Machine-learning estimates for real and hypothetical materials:

PdTe2 on Ge(111)
functional: ML-r²SCAN with HSE06 band edges
remark: this method failed a lab check
φ_Bn: 0.55 eV

In4SbP3 (P-43m), Ge on P's site, in the growth that favours it most
functional: ML-r²SCAN with HSE06 band edges
remark: further charges may be stable
formation energy (E_F = E_g/2): 0.59 eV

TiSi2(010) (Cmcm) contact on Al7Te10(01-12) (R32)
functional: ML-r²SCAN+rVV10 with HSE06 band edges
remark: this method failed a lab check
φ_Bn: 1.08 eV

Ca5Si4Sb6Pt5 (#3)
functional: ML-r²SCAN
electrical resistivity at 300 K: 73 micro-ohm cm

a-Sc2Si2O7/AlGaAs2 interface
functional: ML-r²SCAN with hybrid band edges
remark: a learned potential made the glass; this method failed a lab check
ΔE_c (Sc2Si2O7 relative to AlGaAs2): 1.94 eV

a-AsTeSe (atomic ratio As:Te:Se = 12:42:46)
functional: ML-r²SCAN with HSE06's shift
remark: a learned potential made the glass; this method failed a lab check
estimated band gap energy by the Tauc method: 0.80 eV

LuCuOTe (#129)
functional: ML-r²SCAN
remark: without LO-TO splitting
ω_max(Γ): 498 cm-1

LaInO3/Pb0.5Sr0.5HfO3 interface, coherently strained to (001)-oriented PbHfO3
functional: an ML model of a dielectric-dependent hybrid+SOC
remark: this method failed a lab check
ΔE_v (LaInO3 relative to Sr0.5Pb0.5HfO3): -0.57 eV

Mo3Si4(121) (#71)
functional: ML-GGA-PBEsol
vacuum work function: 4.61 eV

Ta3Sb on amorphous ZrO2 with 2 O/nm² between them
functional: ML-r²SCAN
remark: a learned potential made the glass; this method failed a lab check
effective workfunction Φ_eff: 4.02 eV

Cs2Se2 (#55), Ag at an interstitial site (Ag(i))
functional: an ML model of the study of a defect (r²SCAN+rVV10, against HSE06's band edges)
remark: further charges may be stable
defect formation enthalpy at mid-gap E_F under the growth conditions most favourable to the defect: 1.30 eV

Co3Rh/a-SiO2
functional: ML-r²SCAN
remark: a learned potential made the glass
unrelaxed interfacial separation energy per unit area: 0.90 J/m²

Li2AgBi3Se6 (P1)
functional: ML-r²SCAN
heat of formation: -0.63 eV per atom

SnGe2As3 (#12), temperature: 300
functional: ML-r²SCAN+rVV10
average lattice thermal conductivity κ_L at 300 K without isotope scattering (Boltzmann transport equation, r2SCAN): 12.1 W/(m·K)

La(001) deposited on NiSi2(111)
functional: ML-r²SCAN+rVV10
remark: this method failed a lab check
interface separation energy: 3.01 J/m²

NiSc2O4 (#2)
functional: ML-r²SCAN+U
remark: without LO-TO splitting
ω_max(Γ): 653 cm-1

BaSr6Ru2O9 (#204)
functional: ML-r²SCAN
heat of formation: -2.41 eV per atom

Mn5Ge3O12(114) (#88), from the bulk band edges
functional: ML-HSE
VBM depth below vacuum: 6.45 eV

Sb13PtSe16S6 (#11)
functional: ML-r²SCAN
estimated electronic band gap: 0.00 eV

SrIn2SiN4(110) (#42)
functional: ML-r²SCAN
VBM depth below vacuum: 3.81 eV

Ba2BiScO6 (#225)
functional: ML-r²SCAN
shear elastic modulus: 87 GPa

a-Pr2O3/GaN interface
functional: ML-r²SCAN with hybrid band edges
remark: a learned potential made the glass; this method failed a lab check; 4f levels left out
ΔE_c (Pr2O3 relative to GaN): 1.36 eV

PtRe/a-SiO2
functional: ML-r²SCAN
remark: a learned potential made the glass
unrelaxed interfacial separation energy per unit area: 0.54 J/m²

Mg2Au on BP(110)
functional: ML-r²SCAN with HSE06 band edges
remark: this method failed a lab check
φ_Bn: 1.41 eV